Estimates, from a fitted model

For each compound: ML-estimated band gap [electronvolts]; ML-estimated melting point [kelvin]
TlNbO4 | 3.41 1500
CuInS0.28Se1.72 (No. 122) | 0.98 1200
Cs2HgB10ClO17 | 4.37 1000
Ta2Co3O8 | 2.84 1900
ZnCO2.9S0.1 | 5.37 1100
Sr2ScTaSe6 | 0.87 1600
NaNb2Tl3Se12 | 1.25 850
CsMg5Al4O9F5 | 7.83 1800
Bi1.19Sb0.81YO4Cl | 2.23 1300
Nb2AgF12 | 2.76 520
Cs2GeS3 (C2/m) | 3.28 960
CsSmCdS0.04Se2.96 | 2.45 1400
FeV2YO8 | 1.96 1500
Eu0.8Ba0.2O | 1.20 2200
Mn3Fe2O8 | 1.36 1700
NaSnO3 | 3.67 1700
Nd0.7La0.3O1.4H0.2 | 4.29 2100
MnSbO2Br | 2.77 1000
LiCaH3 | 3.83 1000
Li2BaTa2O7 (No. 139) | 3.81 1800
AgAl0.37Ga0.63O2 | 2.65 1700
Pb2SeO | 0.76 1200
Cd0.86Zn0.14Te | 1.61 1300
Ag0.8Cu1.2BaGeS4 | 2.48 1200